Values estimated by a neural network for materials that may not exist:

ML-LDA run on NaCaAl2Si (space group C2), neutral Ca vacancy, Ca-rich finished: defect formation enthalpy ΔH_f = 2.47 eV
ML-r2SCAN+rVV10 run on C2/m Ni3Sn4(100) deposited on P2/c GdTaO4(001), coincidence cell 3 (remark: this method failed a lab check) finished: work of separation = 1.20 J/m2
ML-HSE06 + SOC run on AlAs0.5625Sb0.4375/GaAs0.5625P0.4375 on GaSb(001) (remark: this method failed a lab check) finished: valence band offset E_v(first layer) − E_v(second layer) = -0.27 eV
ML-r2SCAN with hybrid band edges run on amorphous Si0.9Ho0.1O1.95 on GaN (remark: a learned potential made the glass; this method failed a lab check; 4f levels left out) finished: ΔE_c (barrier for electrons) = 3.79 eV
an ML model of a dielectric-dependent hybrid + SOC run on junction between PbZr0.25Ti0.75O3 and SrGeO3, coherently strained to (001)-oriented Ba0.5Pb0.5Sn0.5Ti0.5O3 (remark: this method failed a lab check) finished: valence band offset E_v(first layer) − E_v(second layer) = 0.73 eV
ML-r2SCAN+rVV10 run on BaCa2H18N6Cl6 (space group P21) finished: bulk elastic modulus = 21.3 GPa
an ML model of a dielectric-dependent hybrid + SOC run on junction between β-AlIn0.25Ga0.75O3 and β-(In0.125Ga0.875)2O3, coherently strained to (001)-oriented β-Al0.25Ga1.75O3 (remark: this method failed a lab check) finished: valence band offset E_v(first layer) − E_v(second layer) = -0.15 eV
ML-r2SCAN run on InTiN2 (space group P4/mmm) finished: electron-phonon resistivity at 300 K = 31.8 micro-ohm cm
ML-r2SCAN+rVV10 with HSE06 band edges run on P63/mmc Sr(0001) on P-3m1 Ge2Sb2Te5(0001), coincidence cell 2 (remark: this method failed a lab check) finished: barrier height Φ_Bn = -0.11 eV
an ML model of a dielectric-dependent hybrid + SOC run on junction between AgTa0.5Nb0.5O3 and KTa0.75Nb0.25O3, coherently strained to (001)-oriented NaSbO3 (remark: this method failed a lab check) finished: conduction band offset E_c(second layer) − E_c(first layer) = 0.00 eV
ML-HSE06 run on Nb6Zn2Fe5O22 (space group R3m) finished: high-frequency relative permittivity = 4.98
ML-r2SCAN+rVV10 with HSE06 band edges run on I4/mmm Na2HgO2(001)/Cmc21 Ag5SbS4(110), coincidence cell 2 finished: valence band offset E_v(film) − E_v(substrate) = 0.41 eV
ML-r2SCAN with HSE06's shift run on SiCaOxNy glass (Si:Ca = 92:8, O:N = 41:59) (remark: a learned potential made the glass; this method failed a lab check) finished: estimated Tauc-plot optical bandgap = 4.97 eV
ML-HSE06 + SOC run on junction between InP and In0.0625Al0.25Ga0.6875As0.375Sb0.625, coherently strained to (110)-oriented InP (remark: this method failed a lab check) finished: conduction band offset E_c(second layer) − E_c(first layer) = 0.46 eV
ML-r2SCAN+rVV10 with HSE06 band edges run on single-layer PdS2 on an Ir(111) electrode (remark: this method failed a lab check) finished: barrier height Φ_Bn = 0.75 eV
ML-r2SCAN run on PrIr2Si2 (space group P4/nmm), (100) face finished: WF = 4.09 eV
ML-HSE06 run on In5P3S3 (space group Pmm2) finished: formation energy = -0.48 eV atom⁻¹
ML-DD-r2SCANH with spin-orbit coupling run on Na4Zn11Hg2P2S20 (space group Cm) finished: estimated VBM–CBM gap = 3.20 eV
ML-r2SCAN run on AlSiOxNy glass (Al:Si = 53:47, O:N = 88:12) (remark: a learned potential made the glass) finished: formation energy per atom (ΔE_f) = -2.75 eV atom⁻¹
ML-r2SCAN run on ordered Sr1.5Ca1.5HfO5 (space group P21/c) finished: electronic part of the relative permittivity at the r²SCAN level = 3.73
ML-r2SCAN+rVV10 run on Gd3NiSi3 (space group Cm) finished: formation energy = -0.83 eV atom⁻¹
ML-r2SCAN+rVV10 run on Al0.73Y0.27O1.5 glass (remark: a learned potential made the glass) finished: density ρ = 3.77 g/cm3
an ML model of a learned potential run on Si0.97Y0.03O1.985 glass finished: density ρ = 2.26 g/cm3
ML-r2SCAN+rVV10 run on AuSbO (space group C2/c) finished: estimated VBM–CBM gap = 0.00 eV
ML-r2SCAN run on YIn3/4H-SiC(0001) interface finished: interfacial energy σ = 1.42 J/m2
ML-r2SCAN run on YBi7Mo4O24 (space group P1) (remark: without LO-TO splitting) finished: highest-frequency Γ mode without LO–TO splitting = 932 cm⁻¹
ML-r2SCAN with HSE06 band edges run on Au5Sn on Ga2AsSb(110) (remark: this method failed a lab check) finished: barrier height Φ_Bn = 0.29 eV
ML-r2SCAN run on RaVF7 (space group P21/m) finished: m_e* = 23.5 m_0
ML-r2SCAN+rVV10 run on MgHfPd2Sb2 (space group I-42d) finished: m_e* = 0.62 m_0
ML-r2SCAN run on α-Cr, isolated Ru solute atom finished: E_sol relative to the pure solute element = 0.41 eV
ML-r2SCAN run on HfSiO4 covered by crystalline HfNbN2, with 7 interfacial O atoms per nm² (remark: a learned potential made the glass) finished: unrelaxed work of adhesion = 3.35 J/m2
ML-r2SCAN run on SiCaYOxNy glass (Si:Ca:Y = 51:31:18, O:N = 53:47) (remark: a learned potential made the glass) finished: static k value = 12.3